Predictions of a model fitted to DFT for possibly hypothetical materials:

Cu2InAlTe4 (#121), In-site Co, under the most favorable growth conditions for the defect by ML-r2SCAN+rVV10 with HSE06 band edges (remark: further charges may be stable) => formation energy with Fermi level in mid gap 0.5 eV
Ba3PtZrSe2S4 (P21/c), K on Ba's site by an ML model of the study of a defect (r2SCAN, against HSE06's band edges, with one trapped carrier's self-interaction removed) (remark: further charges may be stable) => defect's formation energy in mid-gap, under the growth that favours it 0.0 eV
kiddcreekite Cu6SnWS8, Sn-on-W antisite, under the most favorable growth conditions for the defect by ML-r2SCAN with HSE06 band edges (remark: further charges may be stable) => formation energy with Fermi level in mid gap 2.2 eV
Mg2Al2Te2S3 (P-3m1), Sc on Mg's site by an ML model of the study of a defect (r2SCAN+rVV10, against HSE06's band edges, with one trapped carrier's self-interaction removed) (remark: further charges may be stable) => defect's formation energy in mid-gap, under the growth that favours it -0.1 eV
InTa7O19 (#188), Co at an interstitial site by an ML model of the study of a defect (r2SCAN, against HSE06's band edges) (remark: further charges may be stable) => defect's formation energy in mid-gap, under the growth that favours it -1.5 eV
K2Na8Y3TiAs8 (#15), As-site Ga, under the most favorable growth conditions for the defect by ML-r2SCAN+rVV10 with HSE06 band edges (remark: further charges may be stable) => formation energy with Fermi level in mid gap 1.6 eV
YNiSb (#216), Sb-site Sn, under the most favorable growth conditions for the defect by ML-r2SCAN with HSE06 band edges (remark: further charges may be stable) => formation energy with Fermi level in mid gap -0.2 eV
indium phosphide (#186), In-site Tb by an ML model of the study of a defect (r2SCAN, against HSE06's band edges) (remark: further charges may be stable) => defect's formation energy in mid-gap, under the growth that favours it 1.6 eV
BaNb8Cl14 (#55), H at an interstitial site by an ML model of the study of a defect (r2SCAN, against HSE06's band edges) (remark: further charges may be stable) => defect's formation energy in mid-gap, under the growth that favours it 0.7 eV
copper zinc germanium sulfide (#82), Ge-site Sb, under the most favorable growth conditions for the defect by ML-r2SCAN with HSE06 band edges (remark: further charges may be stable) => formation energy with Fermi level in mid gap 1.4 eV
monoclinic Ba2BiSbO6, Ba-site K, under the most favorable growth conditions for the defect by ML-r2SCAN with HSE06 band edges (remark: further charges may be stable) => formation energy with Fermi level in mid gap -0.6 eV
yttrium oxide (#206), Y-site Cd, under the most favorable growth conditions for the defect by ML-r2SCAN with HSE06 band edges (remark: further charges may be stable) => formation energy with Fermi level in mid gap 0.4 eV